Machine-learning estimates, not calculations

ferroelectric orthorhombic HfO2, N substituting for O neighboring Lu substituting for Hf (N_O–Lu_Hf); ML-estimated DFT-HSE06; binding energy (Fermi energy at the conduction band edge, isolated defects minus complex) -0.39 eV